Provenance: each value below was estimated by a machine-learned model emulating the named method, and none was calculated or measured. Some random noise has been added.

If ML-HSE06 is used for the Al_Si–Mn_i center in zinc-blende Si0.5Ge0.5 (No. 216, chemically ordered alloy), the resulting E_bind (positive means attraction) for neutral pair from neutral constituents is about 1.7 eV.
The ML-HSE06 data give the pair binding energy (neutral pair from neutral constituents, > 0 is attractive) for interstitial C next to interstitial Sc in zinc-blende SiGe (F-43m, an ordered alloy) as 2.1 eV.
The value we adopt for the ML-HSE06 complex binding energy (energy cost of separating the pair) for neutral defects of substitutional W complexed with substitutional Ni in α-Ge is 0.4 eV.
[ML-HSE06] The complex binding energy for neutral pair from neutral constituents (isolated defects minus complex) for Be on Ge's site next to W on Ge's site in zinc-blende SiGe (F-43m, an ordered alloy) is about 0.3 eV.
Our ML-HSE06 estimate of the association energy (neutral pair from neutral constituents, positive if bound) for the (Cd_Ge + V_Si) complex in zinc-blende SiGe (chemically ordered alloy) is 1.82 eV.
Turning to a monovacancy with one P and three Be substituted in its first shell in diamond cubic silicon, the ML-HSE06 overall cluster binding energy (all species neutral, positive when more stable than the fully separated parts) amounts to 6.36 eV.
Note that the ML-HSE06 Eb (energy cost of separating the pair) for neutral defects for a defect pair of a silver interstitial defect and a nickel interstitial defect in zinc-blende Si0.5Ge0.5 (an ordered alloy) is about 0.88 eV.
With exchange and correlation described by ML-HSE06, the total binding energy for a vacancy whose nearest neighbours include three Al and one Be in diamond-cubic Ge (Fd-3m) (remark: all defects neutral) is about 2.0 eV.
ML-HSE06 | the Mn_i defect attached to the Zn4V complex in diamond cubic Si (Fd-3m) | trapping energy (energy released when the neutral cluster binds one more neutral interstitial) | 1.9 eV
System: the defect in diamond-cubic Ge made by adding an extra ruthenium atom between lattice sites to a vacancy with two As on neighbouring lattice sites; functional: ML-HSE06; sequential binding energy (energy with which the preformed neutral cluster holds one further neutral interstitial): 2.8 eV.
At the ML-HSE06 level, the interstitial trapping energy (energy before capture minus energy after, neutral charge states throughout) for the ruthenium interstitial bound to a monovacancy with three S substituted in its first shell in Si-I is about 1.4 eV.
If ML-HSE06 is used for a Li atom occupying a Ge lattice site adjacent to a Cu atom occupying a Ge lattice site in zinc-blende Si0.5Ge0.5 (modeled as an ordered alloy), the resulting binding energy (positive if they attract) (between neutral defects) is 0.93 eV.
Q: What is the ML-HSE06 complex binding energy (> 0 is attractive) for neutral pair from neutral constituents for the complex formed by substitutional lithium and substitutional palladium in Si? A: 1.5 eV.
Checked the ML-HSE06 pair binding energy (positive if bound) for neutral defects for a cadmium–iron defect pair (Cd_Si–Fe_i) in silicon and got 1.6 eV.
Note that the ML-HSE06 incremental interstitial binding energy for the complex formed when fluorine at an interstitial site joins a vacant site bordered by three As in substitutional positions in diamond-cubic germanium (remark: all defects neutral) is about 1.9 eV.
Turning to the vacancy-centred SiSeV cluster in diamond-cubic Ge (Fd-3m), the ML-HSE06 overall cluster binding energy (all species neutral, positive when more stable than the fully separated parts) amounts to about 2.3 eV.
Modelling a monovacancy with two Ge substituted in its first shell in diamond cubic Si (Fd-3m) after capturing aluminum at an interstitial site with ML-HSE06, one finds that the incremental binding energy (separate cluster and interstitial minus the combined complex, all neutral) is about 5.9 eV.
